# Estimates from a network trained on simulations for known or invented materials

When PdAs2O7 in P21/c is calculated with ML-DFT (r2SCAN), the hole effective mass mp* is 5 m₀.

When hexagonal TmZn3P3 in No. 194 is calculated with ML-DFT (r2SCAN), the hole effective mass mp* is 0.4 m₀.

We ran ML-r2SCAN+rVV10 on rhombohedral K2In5Sb11 in No. 166 and found that its hole effective mass mp* is 0.4 m₀.

When triclinic SrYMgAsSe5 in No. 2 is calculated with ML-r2SCAN+rVV10, the hole effective mass mp* is 1.1 m₀.

We ran ML-r2SCAN+rVV10 on monoclinic C24H10Ag2Na2O18Zn4 in No. 12 and found that its hole effective mass mp* is 10 m₀.

We ran ML-r2SCAN+U on Ba4Sr3Cu9O19 in C2/c and found that its hole effective mass mp* is 11 m₀.

When trigonal TlInSnBr6 in No. 149 is calculated with ML-r2SCAN+rVV10, the hole effective mass mp* is 1.8 m₀.

We ran ML-r2SCAN+U on triclinic MgScMnSbO6 in No. 2 and found that its hole effective mass mp* is 13 m₀.

When AlHfBO5 in P212121 is calculated with ML-DFT (r2SCAN), the hole effective mass mp* is 4 m₀.

We ran ML-r2SCAN+rVV10 on rhombohedral Na3TeSe3Cl in No. 160 and found that its hole effective mass mp* is 1.2 m₀.

When Cs5MnCr3Cd3Cl24 in P21 is calculated with ML-r2SCAN+U+rVV10, the hole effective mass mp* is 10 m₀.

We ran ML-DFT (r2SCAN) on Sr(PO3)2 in Fdd2 and found that its hole effective mass mp* is 10 m₀.

When trigonal YZnIO6 in No. 163 is calculated with ML-DFT (r2SCAN), the hole effective mass mp* is 6 m₀.

We ran ML-r2SCAN+rVV10 on monoclinic C12H10Br2 in No. 15 and found that its hole effective mass mp* is 4 m₀.

When orthorhombic C6H10Cl2N4 in No. 72 is calculated with ML-r2SCAN+rVV10, the hole effective mass mp* is 4 m₀.

When triclinic ordered K0.5Na0.5Ag2VO4 in No. 2 is calculated with ML-r2SCAN+rVV10, the hole effective mass mp* is 1.9 m₀.

We ran ML-DFT (r2SCAN) on cubic ordered Mg0.125Zn0.875S in No. 216 and found that its hole effective mass mp* is 0.9 m₀.

We ran ML-r2SCAN+rVV10 on monoclinic K3PuTh2Sn3S13 in No. 15 and found that its hole effective mass mp* is 13 m₀.

When tetragonal RbLiCdS2 in No. 119 is calculated with ML-DFT (r2SCAN), the hole effective mass mp* is 1.3 m₀.

When orthorhombic Sr2InGaTe5 in No. 36 is calculated with ML-r2SCAN+rVV10, the hole effective mass mp* is 0.8 m₀.

We ran ML-r2SCAN+U on orthorhombic RbTlMgO3 in No. 64 and found that its hole effective mass mp* is 3 m₀.

When monoclinic Si10H14N2Ba6Se2 in No. 14 is calculated with ML-r2SCAN+rVV10, the hole effective mass mp* is 1.5 m₀.

When triclinic ordered Cs1.5K0.5NpNi2S4 in No. 1 is calculated with ML-DFT (r2SCAN), the hole effective mass mp* is 6 m₀.

When tetragonal Ca2SeF2 in No. 139 is calculated with ML-DFT (r2SCAN), the hole effective mass mp* is 0.8 m₀.